Estimates, from a fitted model

For each compound: ML-estimated incompressibility [GPa]; ML-estimated thermal conductivity [W/(cm K)]
BaCu(TiO3)2, 117 0.021
ZnFeReOs, 254 0.17
KSr6Ta3O14, 91 0.016
As2Tb, 79 0.040
MgSnSb2, 43.9 0.040
GeWO4 (I41/a), 225 0.060
Zn0.96Ni0.04F2, 106 0.060
ScCd2, 72 0.32
K5Mn3Ge6Bi2O22, 62 0.015
Al0.8Co5.688Fe0.632W0.88 (Pm-3m), 213 0.18
LaCr4N6, 205 0.074
Sm1.7Bi0.3Si2O7, 127 0.019
Rb2TeF6 (Fm-3m), 18.5 0.0077
Ir0.4Rh0.6, 302 1.4
MnAgSO4F, 61 0.011
CeNiAs2, 91 0.073